Predictions of a model fitted to DFT for known or invented materials.

We ran ML-r2SCAN+rVV10 on amorphous C45Si41B11N3 at 2.866 g/cm³ (remark: a learned potential made the glass) and found that its avg. bond length is 1.879 Å.